Machine-learning estimates, not calculations

rock-salt MgO, one B atom in place of a host Mg atom next to the Cl interstitial by estimated HSE06 (remark: shallow levels aren't counted) → (+1/0) level measured from the valence band maximum 3.4 eV
Hf0.5Zr0.5O2 in hafnia's polar orthorhombic form, with Hf and Zr in alternate (001) planes, one Zn atom in place of a host Hf atom directly beside the Sr-on-Hf substitution by surrogate HSE06 (remark: shallow levels aren't counted) → -1/-2 ionization level above the VBM 1.26 eV
alpha-quartz SiO2, Cu_i-O_i pair by ML-estimated HSE06 (remark: shallow levels aren't counted) → transition level above valence band (0/-1) 3.94 eV
ZnO [P63mc], Nb_int in the +2 charge state, wurtzite by surrogate r2SCAN → migration barrier 0.94 eV